Output of a DFT surrogate for possibly hypothetical materials:

formula	symmetry	method	birefringence
BeSiAs2	I-42d	ML-HSE06	0.018
CdSb (cadmium antimonide)	Pbca	ML-r2SCAN, of the electrons alone, at long wavelengths	0.541
Ru4Cu5Na2O14	P-1	ML-HSE06	0.493
TlV2O5	P3m1	ML-HSE06, on the structure from r2SCAN+U, of the electrons alone, at long wavelengths	0.213
InMgYS4	P4_122	ML-r2SCAN and r2SCAN+rVV10	0.008
RbTmCdTe3	Cmcm	ML-r2SCAN and r2SCAN+rVV10	0.421
C12H18N4O	P-1	ML-r2SCAN	0.243
Sc2GeO5	Cmcm	ML-HSE06	0.039
Bi3Sb5S12	P-1	ML-HSE06, of the electrons alone, at long wavelengths	0.555
BaAgRbBr4	P2_1/m	ML-HSE06	0.053
Mo8TmGd3O30	P2_1/c	ML-HSE06, on the structure from r2SCAN+U+rVV10, of the electrons alone, at long wavelengths	0.028
Ni2SiO4 (nickel orthosilicate)	Imma	ML-r2SCAN+U and HSE06	0.028
TiSc2O5	Cmc2_1	ML-r2SCAN, of the electrons alone, at long wavelengths	0.055
FeCaAsF	P4/nmm	ML-r2SCAN and PBEsol+U	1.561
Rb4CoMn3P4O16	P-1	ML-HSE06, on the structure from r2SCAN+U, of the electrons alone, at long wavelengths	0.032
ScTaO4 (scandium tantalate)	Pnc2	ML-r2SCAN	0.108